Machine-learning estimates, not calculations

| Crystal | Theory | Remark | Work of separation per unit area [J/m^2] |
|---|---|---|---|
| NdCd(110) [Pm-3m]/TeO3(01-12) [R-3c] | ML-r2SCAN+rVV10 | this method failed a lab check: work of separation | 4.9 |
| LaSn3(100) [Pm-3m]/InBi(001) [P4/nmm] | ML-r2SCAN+rVV10 | - | 0.9 |